Q: What does ML-r2SCAN give for SrBiCuS$_{3}$ (space group No. 11)?
A: The estimated lowest direct energy gap with spin–orbit effects is 0.61 eV.

Task: estimate the ML-HSE06 result for Sr$_{3}$In$_{2}$S$_{5}$Te (space group No. 14).
Answer: estimated lowest direct energy gap with spin–orbit effects 2.26 eV

Q: What does ML-r2SCAN give for Ra$_{4}$MgRe$_{2}$O$_{12}$ (space group No. 160)?
A: The estimated lowest direct energy gap with spin–orbit effects is 2.38 eV.

Q: What does ML-r²SCAN+rVV10 give for SrAg$_{2}$SiSeS$_{3}$ (space group No. 1)?
A: The estimated lowest direct energy gap with spin–orbit effects is 1.28 eV.

Task: estimate the ML-r²SCAN+rVV10 result for KLuGeSe$_{3}$ (space group No. 11).
Answer: estimated lowest direct energy gap with spin–orbit effects 1.26 eV

Task: estimate the ML-r2SCAN result for Cs2MgF4 (space group I4/mmm).
Answer: estimated lowest direct energy gap with spin–orbit effects 7.09 eV

Q: What does ML-r²SCAN+rVV10 give for Y$_{2}$S$_{2}$BrCl (space group No. 25)?
A: The estimated lowest direct energy gap with spin–orbit effects is 3.18 eV.

Q: What does ML-GW (G0W0@r²SCAN) give for Ca$_{2}$PbI$_{6}$ (space group No. 166)?
A: The estimated lowest direct energy gap with spin–orbit effects is 3.62 eV.

Q: What does ML-HSE06 give for Sr$_{2}$LiMg$_{2}$TlIBr$_{9}$ (space group No. 15)?
A: The estimated lowest direct energy gap with spin–orbit effects is 4.42 eV.

Task: estimate the ML-HSE06 result for Cs$_{2}$SnBr$_{2}$F$_{4}$ (space group No. 139).
Answer: estimated lowest direct energy gap with spin–orbit effects 5.03 eV

Q: What does ML-r2SCAN give for Sr$_{4}$Ir$_{4}$S$_{5}$O$_{5}$ (space group No. 2)?
A: The estimated lowest direct energy gap with spin–orbit effects is 0.99 eV.

Q: What does ML-r²SCAN+rVV10 give for InCuGe2Se6 (space group R-3)?
A: The estimated lowest direct energy gap with spin–orbit effects is 0.73 eV.